Si0.65625Ge0.3125Sn0.03125/Si0.25Ge0.75 on Si0.75Ge0.25(001); ML-HSE06+SOC (remark: this method failed a lab check); Ec(second layer) - Ec(first layer): 0.17 eV
InAs1−xPx (x = 0.4375)/InAs1−xPx (x = 0.1875) heterojunction (substrate: AlAs0.375Sb0.625(110)); ML-HSE06+SOC (remark: this method failed a lab check); Ec(second layer) - Ec(first layer): -0.09 eV
GaAs/InxAl1−xP (x = 0.6875) heterojunction (substrate: Ge(110)); ML-HSE06+SOC (remark: this method failed a lab check); Ec(second layer) - Ec(first layer): 0.19 eV
In0.375Al0.25Ga0.375As0.1875Sb0.8125/InxAl1−xAs (x = 0.5) heterojunction (substrate: GaAs(110)); ML-HSE06+SOC (remark: this method failed a lab check); Ec(second layer) - Ec(first layer): 0.20 eV